# ML estimates for possibly hypothetical materials (not first-principles results)

ML-r2SCAN run on Ba3Al2P4 (Pnnm) finished: isotropic average of the lattice thermal conductivity tensor at 300 K without isotopic disorder (phonon Boltzmann equation, r2SCAN meta-GGA) = 2.25 W/m·K
ML-r2SCAN run on CuSO4 (C2/c), at 300 K finished: isotopically pure lattice thermal conductivity = 5.1 W/m·K
ML-r2SCAN run on Na2Te2O5 (sodium ditellurite) (P4/mmm) finished: isotropic average of the lattice thermal conductivity tensor at 300 K without isotopic disorder (phonon Boltzmann equation, r2SCAN meta-GGA) = 2.01 W/m·K
ML-r2SCAN+rVV10 run on ScSb3Se6 (P21/m), at 300 K finished: isotopically pure lattice thermal conductivity = 0.97 W/m·K
ML-r2SCAN run on GeAs2 (Pmc21), temperature: 300 finished: isotropic average of the lattice thermal conductivity tensor at 300 K without isotopic disorder (phonon Boltzmann equation, r2SCAN meta-GGA) = 11.6 W/m·K
ML-r2SCAN+rVV10 run on GaS (gallium monosulfide) (P-6m2) finished: isotropic average of the lattice thermal conductivity tensor at 300 K without isotopic disorder (phonon Boltzmann equation, r2SCAN meta-GGA) = 29.6 W/m·K
ML-r2SCAN run on La10Zn7NiO24 (R32), at 300 K finished: isotopically pure lattice thermal conductivity = 1.40 W/m·K
ML-r2SCAN+U run on Mg2WVO6 (R3), at 300 K finished: isotopically pure lattice thermal conductivity = 8.8 W/m·K